Values estimated by a neural network for real and hypothetical materials (not first-principles results)

[ML-r2SCAN+rVV10] Co2FeAl(100) on holmium nitride (100) (remark: this method failed a lab check): work of separation = 2.37 J/m²
[ML-r2SCAN+rVV10] Sr3BiN(110) on tetragonal barium titanate (110) (remark: this method failed a lab check): work of separation = 0.90 J/m²
[ML-r2SCAN+rVV10] vanadium nitride (100) on yttrium oxide (110) (remark: this method failed a lab check): work of separation = 1.18 J/m²
[ML-r2SCAN+rVV10] cobalt disilicide (111) on cadmium fluoride (111), coincidence cell 2 (remark: this method failed a lab check): work of separation = 1.06 J/m²